{"formula": "Ge2WO6", "sg": "C2/c", "xc": "ML-r2SCAN+U shifted to the HSE06 gap", "refractive index n (λ → ∞)": 2.0}
{"formula": "AlTa₃O₉", "sg": "P2₁/m, monoclinic", "xc": "ML-r2SCAN shifted to the HSE06 gap", "refractive index n (λ → ∞)": 2.0}
{"formula": "CaPdF₆", "sg": "Fm-3m, cubic", "xc": "ML-r2SCAN+U shifted to the HSE06 gap", "refractive index n (λ → ∞)": 1.54}
{"formula": "Co₂InSnO₆", "sg": "R3, rhombohedral", "xc": "ML-r2SCAN+U shifted to the HSE06 gap", "refractive index n (λ → ∞)": 2.2}
{"formula": "Rb3Ir2Br9", "sg": "P63/mmc", "xc": "ML-r2SCAN+U+rVV10 shifted to the HSE06 gap", "refractive index n (λ → ∞)": 2.0}
{"formula": "Cs₃GdSc₂Se₆", "sg": "C2/m, monoclinic", "xc": "ML-r2SCAN+rVV10 shifted to the HSE06 gap", "refractive index n (λ → ∞)": 2.4}
{"formula": "Li₃GaAl₂O₆", "sg": "C2/m, monoclinic", "xc": "ML-r2SCAN shifted to the HSE06 gap", "refractive index n (λ → ∞)": 1.7}
{"formula": "Ac₄MnO₇", "sg": "C2/m, monoclinic", "xc": "ML-r2SCAN shifted to the HSE06 gap", "refractive index n (λ → ∞)": 2.0}
{"formula": "TlCaBr₃", "sg": "Pnma, orthorhombic", "xc": "ML-r2SCAN shifted to the HSE06 gap", "refractive index n (λ → ∞)": 1.9}
{"formula": "InCO", "sg": "C2/m, monoclinic", "xc": "ML-r2SCAN shifted to the HSE06 gap", "refractive index n (λ → ∞)": 2.2}
{"formula": "Ra2CoMoO6", "sg": "P1", "xc": "ML-r2SCAN+U shifted to the HSE06 gap", "refractive index n (λ → ∞)": 2.3}
{"formula": "trigonal Mn₃B₇O₁₃F boracite", "xc": "ML-r2SCAN+U shifted to the HSE06 gap", "refractive index n (λ → ∞)": 1.7}
{"formula": "Y2CeO6", "sg": "Pnnm", "xc": "ML-r2SCAN shifted to the HSE06 gap", "refractive index n (λ → ∞)": 2.0}
{"formula": "CsSbSe₂", "sg": "P2₁/c, monoclinic", "xc": "ML-r2SCAN+rVV10 shifted to the HSE06 gap", "refractive index n (λ → ∞)": 2.6}
{"formula": "HgO", "sg": "Pbcm, orthorhombic", "xc": "ML-r2SCAN+rVV10 shifted to the HSE06 gap", "refractive index n (λ → ∞)": 2.4}
{"formula": "Tl₃PaSn₂S₆", "sg": "C2/m, monoclinic", "xc": "ML-r2SCAN+rVV10 shifted to the HSE06 gap", "refractive index n (λ → ∞)": 3.0}
{"formula": "Na₂Li₂Co₂Si₉AgO₂₄", "sg": "Cm, monoclinic", "xc": "ML-r2SCAN shifted to the HSE06 gap", "refractive index n (λ → ∞)": 1.7}
{"formula": "PtSbF₄", "sg": "Pmn2₁, orthorhombic", "xc": "ML-r2SCAN+U shifted to the HSE06 gap", "refractive index n (λ → ∞)": 2.1}
{"formula": "SrCa₂PCl₃", "sg": "P2₁/c, monoclinic", "xc": "ML-r2SCAN+rVV10 shifted to the HSE06 gap", "refractive index n (λ → ∞)": 2.0}
{"formula": "C₅HF₄As", "sg": "Pnma, orthorhombic", "xc": "ML-r2SCAN+rVV10 shifted to the HSE06 gap", "refractive index n (λ → ∞)": 1.8}
{"formula": "C8H14PtN4O6", "sg": "P21", "xc": "ML-r2SCAN+rVV10 shifted to the HSE06 gap", "refractive index n (λ → ∞)": 1.7}
{"formula": "YBiO4", "sg": "P21/c", "xc": "ML-r2SCAN shifted to the HSE06 gap", "refractive index n (λ → ∞)": 2.2}
{"formula": "monazite-type SrCrO₄", "xc": "ML-r2SCAN shifted to the HSE06 gap", "refractive index n (λ → ∞)": 2.0}
{"formula": "K₃Li₃I₂NF", "sg": "P-3m1, trigonal", "xc": "ML-r2SCAN shifted to the HSE06 gap", "refractive index n (λ → ∞)": 1.8}